Estimates, from a fitted model

Columns: ML-estimated lattice constant a [Å]; ML-estimated highest optical phonon frequency [cm⁻¹]; ML-estimated polycrystalline Young's modulus [gigapascals]
manganese calcium carbide Mn$_{3}$CaC (#221): 4.35 598 150
LaH$_{0.92}$IF (#194): 3.98 1004 52
Mg3Fe2Cu2Te2O5 (I4/mmm): 4.01 597 90
In$_{0.32}$Ga$_{0.8}$As$_{0.68}$P$_{0.2}$ (#160): 4.23 358 100
manganese zinc iron oxide Mn$_{0.8}$Zn$_{0.2}$Fe$_{2}$O$_{4}$ (#227): 8.5 650 150
IrSeP (I4/mmm): 5.80 430 290
VTe0.55S1.45 (P63/mmc): 3.50 395 54
Ag$_{3}$Rh$_{2}$ intermetallic (#225): 3.63 205 140
ytterbium chromium phosphide YbCr$_{4}$P$_{2}$ (#136): 8.4 430 180
Na$_{0.98}$Li$_{0.02}$LaW$_{2}$O$_{8}$ (#88): 5.42 913 90
HoOs<sub>2</sub>Sn<sub>2</sub> (I4/mmm): 4.38 251 140
strontium iron phosphide SrFe$_{4}$P$_{12}$ (#204): 7.9 496 260
manganese magnesium antimonide Mn$_{2}$Mg$_{0.15}$Sb$_{0.85}$ (#129): 4.47 269 76
Ba5Lu8Ni4O21 (I4/m): 7.3 749 180
LaMg$_{2}$Bi$_{2}$ intermetallic (#164): 4.82 234 64
Cs$_{8}$Sn$_{10}$Zn intermetallic (#126): 11.1 195 19
tin aluminum oxide Sn$_{0.86}$Al$_{0.14}$O$_{2}$ (#136): 4.77 814 270
TbFe10Re2 (I4/mmm): 9.0 341 220
manganese tungsten nitride MnWN$_{2}$ (#194): 2.91 680 320
sodium iron phosphide NaFeP (#129): 3.77 378 90
zinc cadmium oxide Zn$_{0.87}$Cd$_{0.13}$O (#186): 3.28 580 110
manganese germanide Mn$_{2.45}$Ge$_{1.55}$ (#194): 6.5 325 150
yttrium holmium vanadium oxide Y$_{0.43}$Ho$_{0.57}$VO$_{4}$ (#141): 7.2 903 140
Tm$_{3}$Sn$_{3}$Ag$_{7}$ intermetallic (#176): 7.7 178 90
CsEr6MoCl12 (R-3): 11.8 336 39
strontium samarium iridium oxide Sr$_{3}$SmIr$_{2}$O$_{9}$ (#194): 6.18 713 120
TmTl2 (Fd-3m): 6.04 129 59
strontium magnesium phosphide Sr$_{5}$MgP$_{5}$ (#187): 8.6 377 73
SrTb2MnO5 (P4/mbm): 8.4 705 160
potassium copper iron oxide KCuFeO$_{3}$ (#174): 5.90 680 74
KCl$_{0.1}$Br$_{0.9}$ (#225): 7.2 139 20
AlMnNd<sub>3</sub>S<sub>7</sub> (P6<sub>3</sub>): 10.0 448 80